{"formula": "Y5Sc10Zn8Ga4Co2Ni", "sg": "Pmmn", "xc": "ML-r²SCAN", "bulk modulus B [GPa]": 80}
{"formula": "AlZn5In2Pd4", "sg": "P3", "xc": "ML-GGA-PBEsol", "bulk modulus B [GPa]": 121}
{"formula": "MgTi2Mo5", "sg": "I4/mmm", "xc": "ML-r²SCAN", "bulk modulus B [GPa]": 169}
{"formula": "N3Ca2Au3Zn", "sg": "Amm2", "xc": "ML-r²SCAN", "bulk modulus B [GPa]": 98}
{"formula": "MoOF2", "sg": "C2/c", "xc": "ML-r2SCAN+U+rVV10", "bulk modulus B [GPa]": 67}
{"formula": "Ni3TeS8", "sg": "P2", "xc": "ML-r2SCAN+U", "bulk modulus B [GPa]": 40.6}
{"formula": "CrMn3", "sg": "P63/mmc", "xc": "ML-GGA-PBEsol", "bulk modulus B [GPa]": 285}
{"formula": "Al3Cr2Si4NiPd2", "sg": "P4/mmm", "xc": "ML-r²SCAN", "bulk modulus B [GPa]": 166}
{"formula": "Hf5Sc4Zn3N6", "sg": "C2/m", "xc": "ML-GGA-PBEsol", "bulk modulus B [GPa]": 158}
{"formula": "NbPd", "sg": "Pmma", "xc": "ML-r²SCAN", "bulk modulus B [GPa]": 203}
{"formula": "Ga8Al7HfTe16", "sg": "I-4", "xc": "ML-GGA-PBEsol", "bulk modulus B [GPa]": 33.7}
{"formula": "Sr2LaFeSe5", "sg": "Cmc21", "xc": "ML-r2SCAN+rVV10", "bulk modulus B [GPa]": 41.8}
{"formula": "Ti2CaAu4", "sg": "I4/mmm", "xc": "ML-r²SCAN", "bulk modulus B [GPa]": 115}
{"formula": "CaCo2Ga3", "sg": "P6/mmm", "xc": "ML-r²SCAN", "bulk modulus B [GPa]": 92}
{"formula": "Sc5Al2Bi5Se8", "sg": "R-3m", "xc": "ML-r²SCAN", "bulk modulus B [GPa]": 39.8}
{"formula": "Ac2ZnCoO6", "sg": "R-3", "xc": "ML-r2SCAN+U", "bulk modulus B [GPa]": 165}
{"formula": "DyBeFe8Ge4", "sg": "I4/mmm", "xc": "ML-r²SCAN", "bulk modulus B [GPa]": 128}
{"formula": "CaMg4ZrZn", "sg": "R-3m", "xc": "ML-r²SCAN", "bulk modulus B [GPa]": 45.5}
{"formula": "NaAcF4", "sg": "P4/mmm", "xc": "ML-r²SCAN", "bulk modulus B [GPa]": 68}
{"formula": "Sr3Fe14Bi4B8C3", "sg": "Pm-3m", "xc": "ML-r²SCAN", "bulk modulus B [GPa]": 97}
{"formula": "TaRhSn", "sg": "F-43m", "xc": "ML-r²SCAN", "bulk modulus B [GPa]": 182}
{"formula": "Pa3V5In3Te9P", "sg": "Cm", "xc": "ML-r²SCAN", "bulk modulus B [GPa]": 40.3}
{"formula": "WRuSi", "sg": "Pnma", "xc": "ML-r²SCAN", "bulk modulus B [GPa]": 283}
{"formula": "RuCoAs", "sg": "P-62m", "xc": "ML-r²SCAN", "bulk modulus B [GPa]": 218}